Surrogate-model predictions

* spinel MgSc2S4(100) with an orthorhombic Bi2TeO6(010) overlayer: estimated r²SCAN+rVV10 ideal work of separation 1.62 J/m^2
* tetragonal Ag2BaGeS4(100) with a hexagonal TaSi2(10-11) overlayer: estimated r²SCAN+rVV10 (remark: this method failed a lab check: work of separation) ideal work of separation 1.32 J/m^2